{"formula": "SrFe3Cl6F2", "sg": "P4_2/mnm, No. 136", "xc": "ML-HSE06", "ion-clamped dielectric constant": 3.0}
{"formula": "(310)-oriented PbCuGe2O6 surface", "sg": "C2/c, No. 15", "xc": "ML-r2SCAN", "E_vac − E_VBM [eV]": 6.5}